# A fitted model's guesses for known or invented materials (not calculations)

TiSi on SiGe(100) by ML-r²SCAN -> interface energy 1.53 J/m^2
TiAl on Si(111), with segregated Bi by ML-r²SCAN -> interface energy 0.77 J/m^2
Hf₃Ge₂ on H-terminated diamond(100) by ML-r²SCAN -> interface energy 1.94 J/m^2
Sn on AlSb(110) by ML-r²SCAN -> interface energy 0.39 J/m^2
PdCu on InAs(100) by ML-r²SCAN -> interface energy 0.23 J/m^2
ErAu₂ on Cd₂SeTe(001) by ML-r²SCAN -> interface energy -0.09 J/m^2
Sc on Ga₂AsP(110) by ML-r²SCAN -> interface energy -3.15 J/m^2
Ir on Ga2AsP(001) by ML-r²SCAN -> interface energy 0.89 J/m^2
Zr₂Ag on Si(111), with B segregation by ML-r²SCAN -> interface energy -0.70 J/m^2
LaSi on β-Ga₂O₃(100) by ML-r²SCAN -> interface energy -3.73 J/m^2
AuSn on Cd₂SeTe(001) by ML-r²SCAN -> interface energy 0.52 J/m^2
SrGe on Ga₂AsP(110) by ML-r²SCAN -> interface energy -0.12 J/m^2
RhPb on 4H-SiC(000-1) by ML-r²SCAN -> interface energy 0.81 J/m^2
Zr₅Si₃ on AlGaAs₂(001) by ML-r²SCAN -> interface energy 0.22 J/m^2
Rh₂Sn on ZnO(10-10) by ML-r²SCAN -> interface energy 1.19 J/m^2
Ti₂Cu₃ on Si(100) by ML-r²SCAN -> interface energy -0.33 J/m^2
Hf₂Cu on ZnTe(001) by ML-r²SCAN -> interface energy 0.39 J/m^2
TiZn₃ on AlGaN₂(10-10) by ML-r²SCAN -> interface energy 0.46 J/m^2
ScSi on InP(100) by ML-r²SCAN -> interface energy -0.32 J/m^2
MoRh₃ on AlGaN₂(000-1) by ML-r²SCAN -> interface energy 1.81 J/m^2
Ti₂AlC on InAs(100) by ML-r²SCAN -> interface energy -0.28 J/m^2
ZrIr₃ on 3C-SiC(110) by ML-r²SCAN -> interface energy 1.94 J/m^2
PdH on Si(100) by ML-r²SCAN -> interface energy -0.91 J/m^2
Pd₂Ge on GaN(0001) by ML-r²SCAN -> interface energy 1.76 J/m^2
ScNi on Si(100), with B segregation by ML-r²SCAN -> interface energy -0.32 J/m^2
IrGe on ZnSe(110) by ML-r²SCAN -> interface energy 1.28 J/m^2
ScB₂ on ZnO(0001) by ML-r²SCAN -> interface energy -4.28 J/m^2
ZrAs on InGaAs2(001) by ML-r²SCAN -> interface energy 0.72 J/m^2
LaSi on AlN(0001) by ML-r²SCAN -> interface energy 1.67 J/m^2
NbIr on AlGaAs₂(110) by ML-r²SCAN -> interface energy 0.95 J/m^2
Lu on ZnO(0001) by ML-r²SCAN -> interface energy -7.10 J/m^2
InBi on 6H-SiC(000-1) by ML-r²SCAN -> interface energy 1.85 J/m^2